Approximate values from a learned model for materials that may not exist (not calculations):

[ML-r2SCAN meta-GGA] monoclinic Cu3Ir3Mn2Ni6Pd4 in C2/m, No. 12: formation energy = -0.07 eV per atom
[ML-r2SCAN meta-GGA] CaMgZnF6 in P-31c: formation energy = -3.54 eV per atom
[ML-r2SCAN meta-GGA] orthorhombic ordered KGa0.5Al0.5O2 in Pbca, No. 61: formation energy = -2.43 eV per atom
[ML-r2SCANh] Ba12Mg4HfTi15O48 in R3m: formation energy = -3.40 eV per atom
[ML-r2SCAN+U] orthorhombic CuNiO4V in Pbam, No. 55: formation energy = -1.64 eV per atom
[ML-HSE06 hybrid DFT] triclinic Ag16MnO24Si7 in P1, No. 1: formation energy = -1.37 eV per atom
[ML-r2SCAN meta-GGA] orthorhombic CoFeNi in Pnma, No. 62: formation energy = -0.06 eV per atom
[ML-r2SCAN meta-GGA] orthorhombic Ag6Cu5 in Immm, No. 71: formation energy = 0.10 eV per atom